{"formula": "trigonal Li2O9Tc4 (0001) surface", "sg": "P-3c1", "case": "from the bulk band edges", "xc": "ML-r²SCAN", "ionization energy [eV]": 4.47}
{"formula": "amorphous Hf56Al44 oxynitride with 80% N", "xc": "ML-r²SCAN+rVV10", "remark": "a learned potential made the glass", "mass density (ρ) [g cm⁻³]": 7.65}